Surrogate-model predictions

Formula, Space group, System, Functional, Result
"crystalline InGaZnO4, with Ga and Zn ordered in rows", -, Cd_Zn-F_i pair, estimated HSE06, binding energy when E_F lies at mid-gap 0.26 eV
zinc-blende GaAs, -, Ga_As-Na_Ga pair, estimated HSE06, pair binding energy for a Fermi level at the valence band's top 1.58 eV
rhombohedral LaAlO3, R-3c, Cl interstitial beside Ge replacing a La atom, ML-predicted HSE06, reaction energy gain for Ge_La(-1) + Cl_i(-1) → Ge_La–Cl_i(-2) 0.94 eV
3C-SiC, -, first-neighbour pair formed by substitutional S on the Si site and the Bi-on-C substitution, surrogate HSE06, fixed-charge binding energy for Bi_C(+1) + S_Si(+2) → Bi_C–S_Si(+3) -0.54 eV
alpha-Al2O3, -, zinc substituting for aluminum next to a K_i interstitial, surrogate HSE06, binding energy (positive if they attract) (between neutral defects) 7.75 eV
beta-Ga2O3, C2/m, Re replacing a Ga atom beside Ca at a Ga site, ML-estimated HSE06, binding energy for Ca_Ga(-1) + Re_Ga(+1) → Ca_Ga–Re_Ga(0) 0.52 eV
monoclinic ZrO2, -, first-neighbour pair formed by a single F interstitial and Be substituting for Zr, estimated HSE06, binding energy (positive if they attract) (Be_Zr(0) + F_i(-1) → Be_Zr–F_i(-1)) 1.84 eV
hexagonal La2O3, P-3m1, nearest-neighbour pair of one Ge atom in place of a host La atom and Se substituting for O, ML-predicted HSE06, binding energy (positive if they attract) (Ge_La(+1) + Se_O(+4) → Ge_La–Se_O(+5)) 1.1 eV
hexagonal GaN, -, arsenic replacing a nitrogen atom next to lutetium on the gallium site, ML-HSE06, binding energy (positive if they attract) (Fermi level at the valence band's top) 0 eV
rutile SnO2, -, V_Sn-Fe_i pair, ML-HSE06, binding energy (positive if they attract) (v_Sn(0) + Fe_i(+2) → v_Sn–Fe_i(+2)) 3.31 eV
B1 MgO, -, complex of substitutional Sr on the Mg site and substitutional N on the O site at nearest-neighbour separation, ML-estimated HSE06, neutral-state association energy 0.17 eV
tetragonal SnO, -, nearest-neighbour pair of the As-on-Sn substitution and substitutional In on the Sn site, ML-predicted HSE06, binding energy at E_F = the valence band's top 0.3 eV
"Hf0.5Zr0.5O2 in hafnia's polar orthorhombic form, with Hf and Zr in alternate (001) planes", -, W on Zr's site next to Y on Zr's site, estimated HSE06, stabilization energy of the pair in W_Zr(0) + Y_Zr(-1) → W_Zr–Y_Zr(-1) 0.03 eV
monoclinic HfO2, P21/c, single Mn atom replacing Hf in the first coordination shell of substitutional Al on the Hf site, surrogate HSE06, energy gain upon Al_Hf(-1) + Mn_Hf(+1) → Al_Hf–Mn_Hf(0) 0.64 eV
2H-MoS2, -, nearest-neighbour pair of Co at an interstitial site and Cl on the S sublattice, ML-estimated HSE06, binding energy (positive if they attract) (Cl_S(0) + Co_i(0) → Cl_S–Co_i(0)) 0.29 eV
wurtzite ZnO, -, single Mg atom replacing Zn adjacent to substitutional In on the Zn site, surrogate HSE06, binding energy (positive if they attract) (Fermi level at mid-gap) -0.01 eV
wurtzite AlN, -, first-neighbour pair formed by substitutional As on the N site and Sc at a site normally held by Al, ML-estimated HSE06, charge-conserving binding energy for As_N(+2) + Sc_Al(0) → As_N–Sc_Al(+2) 0.4 eV
α-quartz SiO2, P3221, Sc_Si substitutional defect with one C atom in place of a host Si atom as its nearest neighbour, ML-HSE06, binding energy evaluated at the conduction band's bottom 0.4 eV
diamond cubic Si, -, Be interstitial paired with a Fe atom at an interstitial site, ML-estimated HSE06, energy gain upon Be_i(+1) + Fe_i(+1) → Be_i–Fe_i(+2) 0.3 eV
anatase TiO2, I41/amd, Al on Ti's site next to Ge on Ti's site, estimated HSE06, binding energy with pair and constituents neutral 0.12 eV
bixbyite Y2O3, -, Li interstitial with the Y vacancy as its nearest neighbour, surrogate HSE06, pair binding energy at total charge -2 2.41 eV
argutite (GeO2), -, complex of Sn on the Ge site and Zn replacing a Ge atom, estimated HSE06, reaction energy gain for Sn_Ge(0) + Zn_Ge(0) → Sn_Ge–Zn_Ge(0) 0.12 eV
beta-Si3N4, P63/m, Te_N-Be_i pair, ML-HSE06, binding energy (attraction positive) for Te_N(-1) + Be_i(-2) → Te_N–Be_i(-3) 0.64 eV
bixbyite In2O3, Ia-3, Be_In-Be_In pair, ML-predicted HSE06, binding energy with pair and constituents neutral 0.96 eV
zircon-type ZrSiO4, -, Al_Si-C_i complex, ML-predicted HSE06, defect-pair binding energy for Al_Si(-1) + C_i(0) → Al_Si–C_i(-1) 0.33 eV
zinc-blende InP, F-43m, 1NN complex of the Zr-on-In substitution with Si at a site normally held by In, ML-HSE06, binding energy (positive if they attract) (Si_In(+1) + Zr_In(+1) → Si_In–Zr_In(+2)) -0.28 eV
fluorite CeO2, -, Mg_Ce-Sc_Ce complex, ML-predicted HSE06, binding energy (attraction positive) for Mg_Ce(0) + Sc_Ce(0) → Mg_Ce–Sc_Ce(0) 1.01 eV
sphalerite (ZnS), -, Mo on Zn's site next to interstitial Na, surrogate HSE06, pair binding energy at total charge +1 0.21 eV